Surrogate-model predictions for known or invented materials

Compound & Space group & Theory & Predicted gap slope with log volume [eV] \\
\hline
trigonal SrBa$_2$F$_6$ & No. 164 & ML-r²SCAN & -3.79 \\
magnesium scandium sulfide thiospinel & - & ML-r²SCAN & 1.33 \\
C10F7Cl2PO & P-1 & ML-r²SCAN+rVV10 & 0.78 \\
monoclinic YSiS$_4$ & No. 10 & ML-r²SCAN+rVV10 & 1.95 \\
rhombohedral calcium bromide (CaBr$_2$) & No. 166 & ML-r²SCAN+rVV10 & 3.13 \\
orthorhombic W$_2$MnO$_6$ & No. 60 & ML-r²SCAN+U & 4.53 \\
monoclinic InCO$_3$ & No. 12 & ML-r²SCAN & -2.79 \\
cubic MgS$_2$ & No. 205 & ML-r²SCAN & 0.00 \\